Surrogate-model predictions

Task: estimate the surrogate r2SCAN+rVV10 result for R-3m Bi(0001) on Pnma BaSi2O5(100) (remark: this method failed a lab check: work of separation).
Answer: W_sep 0.25 J/m2

Q: What does surrogate r2SCAN+rVV10 give for P42/mnm IrO2(110) on P63/mmc NbSe2(0001)?
A: The W_sep is 0.51 J/m2.

Task: estimate the surrogate r2SCAN+rVV10 result for Fm-3m YSb(100) on P4/nmm LaOF(100) (remark: this method failed a lab check: work of separation).
Answer: W_sep 0.73 J/m2

Q: What does surrogate r2SCAN+rVV10 give for a RuAl(110) coating on HfSiO4(100) (remark: this method failed a lab check: a work of adhesion's change between two substrates)?
A: The W_sep is 1.01 J/m2.

Task: estimate the surrogate r2SCAN+rVV10 result for a Ca(111) coating on W2C(101) (remark: this method has passed no lab check, and failed one on pairs that react).
Answer: W_sep 2.48 J/m2

Task: estimate the surrogate r2SCAN+rVV10 result for R-3m Sb(0001) on I4/mcm RbN3(100) (remark: this method failed a lab check: work of separation).
Answer: W_sep 0.22 J/m2

Q: What does surrogate r2SCAN+rVV10 give for Pm-3m LiTl(111) on P63/mmc Zr(0001)?
A: The W_sep is 2.1 J/m2.

Q: What does surrogate r2SCAN+rVV10 give for I4/mcm Ir3Si(001) on Pm-3m YbIn(110)?
A: The W_sep is 3.69 J/m2.

Q: What does surrogate r2SCAN+rVV10 give for Pm-3m TmTl(111) on Fm-3m NiSi2(111)?
A: The W_sep is 2.38 J/m2.

Task: estimate the surrogate r2SCAN+rVV10 result for P4/mmm FePt(101) on P6/mmm FeSn(0001).
Answer: W_sep 4.39 J/m2

Q: What does surrogate r2SCAN+rVV10 give for Cmmm Ta5B6(010) on Pnma Pt2Ge3(100)?
A: The W_sep is 4.04 J/m2.

Q: What does surrogate r2SCAN+rVV10 give for R-3m CdCl2(0001) on F-43m BeTe(111)B?
A: The W_sep is 0.19 J/m2.